Rough figures, taken from calculations and perturbed at random

{"formula": "orthorhombic HfO2", "sg": "Pca21, #29", "case": "Sr–H complex (Sr_Hf–H_i)", "xc": "approximate HSE06 hybrid DFT", "binding energy (positive if they attract) (Sr_Hf(-2) + H_i(+1) → Sr_Hf–H_i(-1)) [eV]": 0.63}